Estimates for ideal, clean interfaces

crystal; functional; remark; work of separation [J/m²]
I-4 Zr3Te(110) on Pm-3m TlBr(110); surrogate r²SCAN+rVV10; this method failed a lab check: work of separation; 1.7
rhombohedral Ni₃C(011̄2) on top of cubic CeO₂(111); surrogate r²SCAN+rVV10; this method failed a lab check: work of separation; 2
hexagonal Sc₅Si₃(101̄0) on top of cubic PbSe(111); surrogate r²SCAN+rVV10; this method failed a lab check: work of separation; 2.2
cubic LaPt₂(110) on top of orthorhombic ScSi(010); surrogate r²SCAN+rVV10; -; 3.1
cubic V₃Sb(100) on top of hexagonal Ru(0001); surrogate r²SCAN+rVV10; -; 4.4
Pnma Co2Si(101) on I4/mcm KN3(112); surrogate r²SCAN+rVV10; this method failed a lab check: work of separation; 0.8
CrB-type NiB(111) on top of α-Pt₂Si(101); surrogate r²SCAN+rVV10; -; 2.6
bcc Li(111) on top of rhombohedral PdCoO₂(011̄5); surrogate r²SCAN+rVV10; -; 3.8
rhombohedral SrZrN₂(101̄4) on top of cubic Ge(110); surrogate r²SCAN+rVV10; -; 1.1
δ-NbN(100) on top of cubic KBr(100); surrogate r²SCAN+rVV10; this method failed a lab check: work of separation; 0.4
tetragonal Cr₅B₃(101) on top of fcc Al(100); surrogate r²SCAN+rVV10; -; 4.1
hexagonal BeO(101̄0) on top of tetragonal Cs₂HgO₂(001); surrogate r²SCAN+rVV10; -; 0.4
orthorhombic Pd₃S(001) on top of cubic HfRu(100); surrogate r²SCAN+rVV10; -; 5
TiN(001) on a Sr-ended SrVO₃(001) (cubic perovskite structure) substrate; surrogate r²SCAN+rVV10; this method has passed no lab check, and failed one on pairs that react; 0.9
La(001) on a Mo₅Si₃(101) (W5Si3 structure) substrate; surrogate r²SCAN+rVV10; this method has passed no lab check, and failed one on pairs that react; 3.3
trigonal Sb₂Te(0001) on top of trigonal CaCd₂P₂(0001); surrogate r²SCAN+rVV10; this method failed a lab check: work of separation; 0.6
P4/mbm Hf3Si2(111) on Pmn21 Cu3PSe4(110); surrogate r²SCAN+rVV10; this method failed a lab check: work of separation; 2.7
hexagonal Ti₂InN(0001) on top of fcc Cu(100); surrogate r²SCAN+rVV10; -; 4.5
hcp Tl(101̄1) on top of tetragonal RbAlF₄(100); surrogate r²SCAN+rVV10; this method failed a lab check: work of separation; 0.3
tetragonal CoPt(101) on top of rhombohedral BaGeF₆(112̄0); surrogate r²SCAN+rVV10; this method failed a lab check: work of separation; 0.4
Ce(001) on a B-ended ReB₂(0001) (rhenium diboride structure) substrate; surrogate r²SCAN+rVV10; this method has passed no lab check, and failed one on pairs that react; 3.8
orthorhombic SrCaSn(100) on top of zircon-type GdVO₄(110); surrogate r²SCAN+rVV10; -; 1.1
hexagonal Ti₅Si₃(101̄0) on top of fcc Al(111); surrogate r²SCAN+rVV10; -; 3.6
cubic Ca(100) on top of tetragonal LaCuOSe(101); surrogate r²SCAN+rVV10; this method failed a lab check: work of separation; 1.6
tetragonal Fe₂B(001) on top of cubic BaMoO₃(100); surrogate r²SCAN+rVV10; -; 2.9
I4/mcm W5Si3(101) on Cmc21 Si2N2O(110); surrogate r²SCAN+rVV10; this method failed a lab check: work of separation; 2.7
stannite Ag₂ZnSnS₄(001) on top of orthorhombic antiperovskite Ba₃GeO(010); surrogate r²SCAN+rVV10; -; 1.1
tetragonal Sn(110) on top of hexagonal BaAgSb(101̄2); surrogate r²SCAN+rVV10; this method failed a lab check: work of separation; 1
fcc Cu(100) on top of hexagonal Nb₃Se₄(112̄0); surrogate r²SCAN+rVV10; -; 1.2
trigonal TiTe₂(0001) on top of β-ZrMo₂O₈(201̄); surrogate r²SCAN+rVV10; this method failed a lab check: work of separation; 0.2
cubic AlAs(110) on top of orthorhombic Sb₂Se₃(101); surrogate r²SCAN+rVV10; -; 0.8
fcc Co(110) on top of spinel ZnAl₂S₄(110); surrogate r²SCAN+rVV10; this method failed a lab check: work of separation; 1.9